Estimates, from a fitted model

# ML-estimated band gap [electron-volts]; ML-estimated formation enthalpy [eV/atom]
Zn0.05Cd0.95HgS2 1.5 -0.50
Sb1.95Bi0.05Se3 1.1 -0.25
Ga0.4In0.6As0.173Sb0.827 0.33 -0.18
AgAlBr<sub>4</sub> 4.6 -1.1
Li<sub>0.75</sub>Na<sub>2.25</sub>N 1.4 -0.12
Sn<sub>4</sub>Hg<sub>4</sub>K<sub>10</sub>S<sub>17</sub> 2.6 -0.9
SbTeBr 1.4 -0.33
Tl<sub>4</sub>PbTe<sub>2.4</sub>Er<sub>0.6</sub> 0.36 -0.41
CsNa<sub>0.2</sub>Ag<sub>4.8</sub>Te<sub>3</sub> 0.74 -0.39
InGaAg2O4 2.2 -1.4
Li1.7Ag0.3Se 3.0 -1.2
Ag1.8Na0.2O3 1.1 -0.22
Mn<sub>0.28</sub>Zn<sub>0.72</sub>O 3.0 -1.9
Zn<sub>2</sub>NBr<sub>0.06</sub>Cl<sub>0.94</sub> (space group Pna2<sub>1</sub>, no. 33) 3.2 -0.75
NiH2Br2O7 3.8 -0.41
Na<sub>2</sub>Ni<sub>1.9</sub>Mg<sub>0.1</sub>TeO<sub>6</sub> 2.8 -1.6
Hg<sub>6</sub>P<sub>4</sub>PbBr<sub>6</sub> 1.9 -0.44
Dy<sub>2</sub>Gd<sub>3</sub>TeCl<sub>3</sub>O<sub>9</sub> 3.7 -3.1
NiSr<sub>2</sub>O<sub>4</sub> 0.70 -2.2
In0.2Nd1.8Se3 (space group R-3c) 1.7 -2.0
Na<sub>0.8</sub>Cs<sub>0.2</sub>I 5.4 -1.5
Bi<sub>2</sub>InZrS<sub>4</sub>Cl<sub>5</sub> 1.9 -1.1
Rb2TeI2Br4 1.7 -1.0
SiP<sub>3</sub>N<sub>2</sub>Br<sub>13</sub> 3.2 -0.54
BaZn<sub>2</sub>N<sub>2</sub> 1.4 -0.46
SrHgSiSe4 2.6 -1.0
CuSbSCl<sub>2</sub> 1.7 -0.65
Li2CdHf3S8 2.1 -1.6
Ba<sub>3</sub>AgC<sub>2</sub> 1.5 -0.18
GdLaSbClO<sub>4</sub> 2.9 -2.9
Ce<sub>3</sub>AsS<sub>5</sub>Br<sub>2</sub> 2.3 -1.9
Nd<sub>1.99</sub>Eu<sub>0.01</sub>O<sub>3</sub> 4.8 -3.8